Neither calculated nor measured, every value below is a machine-learned model's estimate of what the named method would find. Some random noise has been added.

In this work, the neutral-pair binding energy for one Au atom in an interstitial position directly beside interstitial B in GaSb (F-43m) at the surrogate HSE06 level is 1.6 eV.
Evaluating the neutral-pair binding energy (positive when the pair is more stable than its separate neutral parts) for one Ti atom in place of a host W atom directly beside the Na adatom in monolayer WS2 with surrogate HSE06 gives 2.4 eV.
[surrogate HSE06] The pair stabilization energy (energy saved by combining two neutral defects into a neutral complex) for substitutional S on the O site next to a single Au interstitial in Y2O3 is -0.22 eV.
For an interstitial Hf atom next to a single Fe atom replacing Si in 4H-SiC (remark: all defects neutral), we find the surrogate HSE06 defect-defect binding energy to be about 5.7 eV.
Going by surrogate HSE06, the pairing energy (isolated neutral defects minus neutral pair, positive if bound) for the nearest-neighbour pair of interstitial O and a single vanadium atom replacing Ce in CeO2 should be 2.8 eV.
